| compound | functional | remark | unrelaxed work of separation [J/m²] |
|---|---|---|---|
| crystalline HfNbN₂ gate electrode on amorphous ZrO₂ | ML-r2SCAN | a learned potential made the glass | 1.8 |